Rough figures, taken from calculations and perturbed at random

Formula  Space group  System  Method  Result
gallium(III) nitride  -  indium-for-gallium substitution complexed with a carbon-for-nitrogen substitution  approximate HSE  pair binding energy (isolated defects minus complex) for (C<sub>N</sub>-In<sub>Ga</sub>)<sup>1-</sup> from C<sub>N</sub><sup>1-</sup> + In<sub>Ga</sub><sup>0</sup> 0.2 eV
HfZrO4  Pc  Al on Hf's site next to Si on Hf's site, an ordered alloy  approximate HSE  pair binding energy (isolated defects minus complex) for (Al<sub>Hf</sub>-Si<sub>Hf</sub>)<sup>1-</sup> from Al<sub>Hf</sub><sup>1-</sup> + Si<sub>Hf</sub><sup>0</sup> 0.78 eV